Rough figures, taken from calculations and perturbed at random

[approximate DFT-r2SCAN] Ge, Ni interstitial migration, net charge 0: 3D migration energy barrier Em = 0.6 eV
[approximate DFT-HSE06] gallium nitride (GaN), Zn-Li pair (Zn_Ga–Li_Ga) (remark: the host may rearrange around Li_Ga–Zn_Ga(+1); a lower state of Li_Ga–Zn_Ga(+1) may be missing; the host may rearrange around Li_Ga–Zn_Ga(0)): E(+/0) - E_VBM = 0.84 eV
[approximate DFT-HSE06] HfZrO4 (Pc), N on O's site next to Ti on Hf's site, an ordered alloy (remark: the host may rearrange around N_O–Ti_Hf(+5)): E(5+/3+) - E_VBM = 1.62 eV
[approximate DFT-HSE06] 2H-WS2 (No. 194), N-C pair (N_S–C_S): Eb (neutral pair from neutral constituents, positive means attraction) = 0.04 eV
[approximate DFT-HSE06] aluminum nitride (AlN), O-C pair (O_N–C_N): Eb (C_N⁻ + O_N⁺ → (C_N-O_N)⁰, positive means attraction) = 0.36 eV
[approximate DFT-HSE06] monoclinic ZrO2 (P21/c), Sr on Zr's site next to Ti on Zr's site: Eb (Sr_Zr²⁻ + Ti_Zr⁰ → (Sr_Zr-Ti_Zr)²⁻, positive means attraction) = 0.21 eV
[approximate DFT-HSE06] HfO2 (Pca21), Al on Hf's site next to Ti on Hf's site (remark: Al_Hf–Ti_Hf(-8) may not be converged; some electrons of Al_Hf–Ti_Hf(-8) may be the host's own): E(3-/8-) - E_VBM = 6.26 eV
[approximate DFT-HSE06] h-BN, Si-Be pair (Si_B–Be_B) (remark: Be_B–Si_B(-2) may not be converged): E(0/2-) - E_VBM = 4.49 eV
[approximate DFT-r2SCAN] trigonal SiO2 (No. 154), Ge interstitial migration, α-quartz, net charge 0 (remark: r2SCAN's barrier changed by +0.38 eV from the smaller supercell to the larger, so it may not be converged in the cell's size; The lowest form's or the saddle's largest moves, in the smaller cell and then in HSE06, add up to over 0.8 Å, so HSE06's value is less sure): migration energy (Em) parallel to [0 0 1] = 1.05 eV
[approximate DFT-HSE06] zircon-type ZrSiO4, P-P pair (P_Si–P_Si): E(0/2-) - E_VBM = 5.82 eV
[approximate DFT-HSE06] SnO2 (P42/mnm), Cu migration by the interstitial mechanism, rutile, charge +1: migration energy (Em) parallel to [0 0 1] = 0.13 eV
[approximate DFT-HSE06] rhombohedral aluminum oxide (Al2O3) (No. 167), H interstitial migration, corundum, singly positive: 3D migration energy barrier Em = 0.84 eV
[approximate DFT-HSE06] bixbyite In2O3 (Ia-3), Al on In's site next to N on O's site: E(+/0) - E_VBM = 1.82 eV
[approximate DFT-HSE06] zincblende ZnS, sulfur divacancy (V_S–V_S): Eb (neutral pair from neutral constituents, positive means attraction) = 0.52 eV
[approximate DFT-r2SCAN] tetragonal HfSiO4 (No. 141), Co interstitial migration, zircon-type, singly positive, unpaired electrons: 2 (remark: By the program's test, r2SCAN's top is a crossing of two electronic states, and not a smooth saddle): migration energy (Em) parallel to [0 0 1] = 0.96 eV
[approximate DFT-HSE06] zinc oxide (ZnO), Zn-N pair (Zn_i–N_O): Eb (N_O⁻ + Zn_i²⁺ → (N_O-Zn_i)⁺, positive means attraction) = 1.74 eV